In0.3125Ga0.6875As–In0.125Al0.875P heterointerface, coherently strained to (001)-oriented GaAs by ML-HSE06 with spin–orbit coupling (remark: this method failed a lab check) -> hole barrier from the first layer into the second 0.98 eV
ZnO–In0.125Ga0.875N heterointerface, coherently strained to (10−10)-oriented Al0.5Ga0.5N by ML-HSE06 with spin–orbit coupling (remark: this method failed a lab check) -> hole barrier from the first layer into the second -0.07 eV